compound	functional	remark	mean cation coordination number
melt-quenched amorphous Sr$_{28}$Nb$_{7.7}$Ta$_{4.9}$O$_{59.4}$	ML-r2SCAN+rVV10	a learned potential made the glass	6.09
melt-quenched amorphous Zr$_{28}$Hf$_{6.1}$O$_{61.3}$N$_{4.6}$	ML-r2SCAN+rVV10	a learned potential made the glass	6.47
melt-quenched amorphous Ti$_{27.7}$Mg$_{9.7}$Al$_{4.6}$O$_{30.2}$N$_{27.9}$	ML-r2SCAN+rVV10	a learned potential made the glass	4.99
melt-quenched amorphous Si$_{28.7}$B$_{4.8}$La$_{2.2}$Al$_{1.5}$O$_{47.7}$N$_{15.1}$	ML-r2SCAN+rVV10	a learned potential made the glass	3.99